Surrogate-model predictions

When the Be$_{i}$–v$_{Ga}$ complex in wurtzite gallium(III) nitride is calculated with estimated hybrid DFT (HSE06), the binding energy of the complex for v$_{Ga}^{-1}$ + Be$_{i}^{+2}$ -> (v$_{Ga}$-Be$_{i}$)$^{+1}$ (> 0 is attractive) is 3.5 eV.

We ran ML-estimated hybrid DFT (HSE06) on the Y$_{Ti}$–Ba$_{Ti}$ complex in anatase titania in No. 141 and found that its binding energy of the complex for Ba$_{Ti}^{+1}$ + Y$_{Ti}^{-1}$ -> (Ba$_{Ti}$-Y$_{Ti}$)$^{0}$ (> 0 is attractive) is 0.26 eV.

We ran ML-predicted hybrid DFT (HSE06) on Ba on Si's site next to Be on Si's site in beta-Si3N4 in P63/m and found that its binding energy of the complex for Ba$_{Si}^{0}$ + Be$_{Si}^{-1}$ -> (Ba$_{Si}$-Be$_{Si}$)$^{-1}$ (> 0 is attractive) is 1.85 eV.

We ran ML-estimated DFT (r2SCAN) on vacancy-assisted diffusion of substitutional nitrogen on arsenic sites in zinc-blende aluminum arsenide (q=+1) and found that its migration barrier is 2.66 eV.

We ran ML-estimated hybrid DFT (HSE06) on the Si$_{Zn}$–F$_{O}$ complex in wurtzite zinc(II) oxide in No. 186 and found that its binding energy of the complex for Fermi level in the middle of the gap (> 0 is attractive) is -1.35 eV.

We ran ML-hybrid DFT (HSE06) on the Sn$_{Hf}$–Na$_{Hf}$ complex in orthorhombic HfO$_2$ (hafnia) in No. 29 and found that its binding energy of the complex for Fermi level in the middle of the gap (> 0 is attractive) is 0.2 eV.

We ran ML-predicted hybrid DFT (HSE06) on the Li$_{i}$–P$_{C}$ complex in cubic C (carbon) in No. 227 and found that its binding energy of the complex for Fermi level in the middle of the gap (> 0 is attractive) is -1.1 eV.

We ran surrogate hybrid DFT (HSE06) on the N$_{i}$–Zn$_{Al}$ complex in 2H-aluminum nitride and found that its binding energy of the complex for Fermi level at the valence band maximum (> 0 is attractive) is 1.59 eV.

We ran surrogate hybrid DFT (HSE06) on the H$_{i}$–Zn$_{Zr}$ complex in baddeleyite (zirconium dioxide) and found that its binding energy of the complex for Zn$_{Zr}^{-2}$ + H$_{i}^{+1}$ -> (Zn$_{Zr}$-H$_{i}$)$^{-1}$ (> 0 is attractive) is 1.08 eV.

When a defect pair of a vanadium interstitial and aluminum incorporated on the yttrium sublattice in cubic yttria is calculated with ML-hybrid DFT (HSE06), the binding energy of the complex for Al$_{Y}^{0}$ + vanadium$_{i}^{-1}$ -> (Al$_{Y}$-vanadium$_{i}$)$^{-1}$ (> 0 is attractive) is 1.28 eV.

When interstitial Cu next to interstitial Cu in alpha-quartz SiO2 in P3221 is calculated with estimated hybrid DFT (HSE06) (remark: shallow levels aren't counted), the (+3/+2) defect level above the top of the valence band is 0.9 eV.

When the v$_{Mg}$–v$_{Mg}$ complex in cubic MgO (magnesia) in No. 225 is calculated with surrogate hybrid DFT (HSE06), the binding energy of the complex for neutral pair from neutral constituents (> 0 is attractive) is 1.71 eV.